| compound | space group | functional | remark | result |
|---|---|---|---|---|
| CaMg₃B | P2₁/m, monoclinic | ML-r2SCAN | - | real part ε1 of the complex permittivity for 633 nm light -14.2 |
| amorphous B42Si36Na22 oxide | - | ML-r²SCAN with HSE06's shift | a learned potential made the glass; this method failed a lab check | n at 633 nm 1.471 |